{"formula": "Ti4C3N", "sg": "P63/m", "xc": "ML-DFT (r2SCAN)", "remark": "without LO-TO splitting", "top optical phonon [cm⁻¹]": 752}
{"formula": "bismuth magnesium zirconium oxide BiMg2ZrO6", "sg": "R3", "xc": "ML-hybrid DFT (HSE06)", "remark": "without LO-TO splitting", "top optical phonon [cm⁻¹]": 666}